According to ML-r²SCAN, Mn3Nb5Ga13Ru2 [P1] has a TD of 395 K. At the ML-r²SCAN level, Ta5P3 [Pnma] shows a TD of 377 K. According to ML-r²SCAN, Pd5CuZn3 [#107] has a TD of 316 K. At the ML-r²SCAN level, F3NiRh4 [I4/mmm] shows a TD of 324 K. At the ML-r2SCAN+rVV10 level, HgGe2Bi2 [#12] shows a TD of 149 K. According to ML-r²SCAN, Ga7Fe24B4Te [#164] has a TD of 381 K. According to ML-r²SCAN, Mg6Ta2Ni5Ir3N10 [#129] has a TD of 530 K. At the ML-r²SCAN level, MgHfPt6 [#123] shows a TD of 309 K. According to ML-r²SCAN, Sc2GaSi3 [P-3m1] has a TD of 473 K. According to ML-r2SCAN+rVV10, CsSrGaSe3 [Cmcm] has a TD of 173 K. At the ML-r2SCAN+U level, SrMn2Ni2F13 [#11] shows a TD of 402 K. At the ML-r²SCAN level, Tb2NiGe4O12 [P-1] shows a TD of 421 K.